RbPHSe3 in C2/m, (001) surface / ML-r2SCAN+rVV10 / surface energy: 0.2 J/m2